Estimated by a model fitted to DFT

ML-predicted DFT-HSE06 gives Si on O's site next to Ti on In's site in bixbyite In2O3 (Ia-3) (remark: shallow levels aren't counted) an ε(5+/3+) − Ev of 1.55 eV.
ML-estimated DFT-HSE06 gives the titanium–fluorine complex (Ti_Ga–Fᵢ) in monoclinic Ga₂O₃ a binding energy Eb (neutral defects, > 0 is attractive) of 2.99 eV.